Values estimated by a neural network for real and hypothetical materials (not simulated directly)

tetragonal ZrF₄ (zirconium fluoride) (I4₁/amd, no. 141) was studied in ML-r2SCAN meta-GGA, where its energy separation between the two lowest conduction bands equals 0.05 eV. the rock salt-type NbN(110)/Pb(001) interface was studied in ML-r2SCAN+rVV10 (remark: this method failed a lab check), where its wetting angle θ equals 0 °. Fe_Ca in rhombohedral CaBi₂HfO₆ (R3, no. 146) (in the growth that favours it most) was studied in ML-r2SCAN with HSE06 band edges (remark: further charges may be stable), where its defect formation energy ΔHD,q (q = -1, EF = EV) equals 4.00 eV. Within ML-r2SCAN+U, orthorhombic FV₂O₅ (Pmn2₁, no. 31) is found to have a magnetic moment per atom of 0.017 μB/atom.